Machine-learning estimates, not calculations

RbAlF₄(100) on top of BaMg₂Bi₂(101̄1) by ML-estimated r2SCAN+rVV10 → work of separation 0.5 J/m2
Mn₅Ge₃(101̄0) on top of Au(111) by ML-estimated r2SCAN+rVV10 → work of separation 2.39 J/m2
Ir(100) on top of Nb₄N₅(001) by ML-estimated r2SCAN+rVV10 → work of separation 3.33 J/m2
Ni₂Ge(001) on top of MgTiO₃(011̄2) by ML-estimated r2SCAN+rVV10 (remark: this method failed a lab check: work of separation) → work of separation 1.5 J/m2
ScPd₃(110) on top of Ta(100) by ML-estimated r2SCAN+rVV10 → work of separation 4.39 J/m2
BiAlO₃(112̄0) on top of KErS₂(0001) by ML-estimated r2SCAN+rVV10 → work of separation 0.46 J/m2
Y₆WO₁₂(101̄1) on top of tetragonal BaTiO₃(100) by ML-estimated r2SCAN+rVV10 → work of separation 2.08 J/m2
I4/mmm Ba2SnO4(001) on I4/mmm Th2N2Te(103) by ML-estimated r2SCAN+rVV10 → work of separation 0.8 J/m2
CdCl₂(0001) on top of SbI₃(0001) by ML-estimated r2SCAN+rVV10 → work of separation 0.18 J/m2
SrCO₃(101) on top of NiSi₃P₄(100) by ML-estimated r2SCAN+rVV10 → work of separation 0.64 J/m2
Co₂MnGe(110) on top of TaSe₃(102̄) by ML-estimated r2SCAN+rVV10 → work of separation 1.33 J/m2
AlGaAs₂(100) [zincblende (110)] on top of BiOCl(001) by ML-estimated r2SCAN+rVV10 → work of separation 0.34 J/m2
PdCu₃(111) on top of Cu₂O(111) by ML-estimated r2SCAN+rVV10 (remark: this method failed a lab check: work of separation) → work of separation 2.12 J/m2
CoGe(001) on top of Ti₂C(111) by ML-estimated r2SCAN+rVV10 → work of separation 4.49 J/m2
CuGaS₂(110) on top of LiTa₃O₈(110) by ML-estimated r2SCAN+rVV10 → work of separation 0.51 J/m2
SnO₂(100) on top of GdVO₄(100) by ML-estimated r2SCAN+rVV10 → work of separation 0.67 J/m2
TiSe₂(0001) on top of ZrS₂(0001) by ML-estimated r2SCAN+rVV10 (remark: this method failed a lab check: work of separation) → work of separation 0.32 J/m2
R-3m Ti8C5(0001) on P63/mmc Tm(0001) by ML-estimated r2SCAN+rVV10 → work of separation 3.69 J/m2
Pnma ZrGe(010) on P213 CoSi(100) by ML-estimated r2SCAN+rVV10 → work of separation 2.95 J/m2
Fm-3m PaN(111) on Imma BaAg2(011) by ML-estimated r2SCAN+rVV10 → work of separation 1.7 J/m2
Sr(111) on ZrO2(111) (baddeleyite structure) by ML-estimated r2SCAN+rVV10 (remark: this method failed a lab check: a work of adhesion's change between two substrates) → work of separation 0.96 J/m2
Li(110) on top of Cs(100) by ML-estimated r2SCAN+rVV10 → work of separation 0.34 J/m2
CaHCl(001) on top of PbS(100) by ML-estimated r2SCAN+rVV10 → work of separation 0.21 J/m2
Ti(0001) on top of ZnSb(010) by ML-estimated r2SCAN+rVV10 (remark: this method failed a lab check: work of separation) → work of separation 2.43 J/m2